Surrogate-model predictions

Crystal, Theory, Remark, Result
Pnma PtSi(100) on R3m Sb2TeSe2(0001), estimated r2SCAN+rVV10, this method failed a lab check: work of separation, ideal work of separation (W_sep) 0.6 J/m²
Fm-3m ThP(100) on Im-3m Mo(100), estimated r2SCAN+rVV10, -, ideal work of separation (W_sep) 3.1 J/m²
cubic Cu (110) on cubic Nb3Au (100), estimated r2SCAN+rVV10, -, ideal work of separation (W_sep) 3.7 J/m²
R-3m Sb(0001) on P-6m2 TaN(10-10), estimated r2SCAN+rVV10, -, ideal work of separation (W_sep) 0.5 J/m²
TaN-terminated ε-TaN-structured TaN (0001) with a K (110) overlayer, estimated r2SCAN+rVV10, "this method has passed no lab check, and failed one on pairs that react", separation work 1.6 J/m²
orthorhombic Ir2Si (001) on rhombohedral Bi (0001), estimated r2SCAN+rVV10, -, ideal work of separation (W_sep) 1.8 J/m²
tetragonal Mo2N (001) on orthorhombic FeAs2 (101), estimated r2SCAN+rVV10, this method failed a lab check: work of separation, ideal work of separation (W_sep) 2.7 J/m²
I41/amd Sn(100) on Cmcm BaPd(111), estimated r2SCAN+rVV10, -, ideal work of separation (W_sep) 1.5 J/m²
cubic Ta (111) on tetragonal MoSi2 (001), estimated r2SCAN+rVV10, -, ideal work of separation (W_sep) 4.6 J/m²
cubic CoSi (100) on cubic MgCu2 (100), estimated r2SCAN+rVV10, -, ideal work of separation (W_sep) 2.7 J/m²
cubic Mg2Si (110) on orthorhombic CaBr2 (010), estimated r2SCAN+rVV10, -, ideal work of separation (W_sep) 0.9 J/m²
tetragonal NbBO4 (110) on cubic LaN (100), estimated r2SCAN+rVV10, -, ideal work of separation (W_sep) 0.9 J/m²
cubic TbZn (100) on hexagonal NbGe2 (0001), estimated r2SCAN+rVV10, -, ideal work of separation (W_sep) 3.2 J/m²
rhombohedral B13C2 (0001) on orthorhombic AlInN2 (010) [wurtzite (10-10)], estimated r2SCAN+rVV10, this method failed a lab check: work of separation, ideal work of separation (W_sep) 3.2 J/m²
tetragonal Nb5Ge3 (101) on tetragonal TaO2 (100), estimated r2SCAN+rVV10, -, ideal work of separation (W_sep) 2.4 J/m²
P63/mmc Li3P(0001) on P21/c NdCuS2(001), estimated r2SCAN+rVV10, -, ideal work of separation (W_sep) 0.6 J/m²